Q: What does ML-HSE06+SOC give for the InAs1−xPx (x = 0.0625)/InxAl1−xP (x = 0.8125) heterojunction, (001) orientation, at the in-plane lattice constant of In0.5Al0.5As (remark: this method failed a lab check)?
A: The band offset VBM(InAs0.9375P0.0625) − VBM(In0.8125Al0.1875P) is 0.62 eV.

Q: What does ML-r2SCAN+rVV10 give for the (010) facet of AcPb2IBrF5 [No. 5]?
A: The ionization energy is 6.72 eV.

Q: What does ML-r2SCAN with HSE06 band edges give for a selenium vacancy defect (VSe) in iridium(III) selenide (Ir2Se3) [No. 60] (at the defect's most favorable μ limit) (remark: further charges may be stable)?
A: The midgap formation energy is 2.59 eV.

Task: estimate the ML-r2SCAN+U result for TaPtFeO6 [No. 15].
Answer: shear modulus 89 GPa

Q: What does ML-r²SCAN give for ZrMoO5 [P212121] (remark: without LO-TO splitting)?
A: The highest-frequency Γ mode without LO–TO splitting is 997 cm^-1.

Task: estimate the ML-r2SCAN+rVV10 result for Tl2MgSnO4 [I-42m].
Answer: average lattice thermal conductivity κ_L at room temperature without isotope scattering (Boltzmann transport equation, r2SCAN) 1.30 W m-1 K-1

Q: What does ML-r2SCAN+rVV10 give for K2TiBi2Se6 [C2/m]?
A: The effective mass of holes is 0.52 m_e.

Q: What does ML-r2SCAN+rVV10 give for the Cu3Au(111)/MgO(001) interface (remark: this method failed a lab check)?
A: The work of separation is 0.75 J/m^2.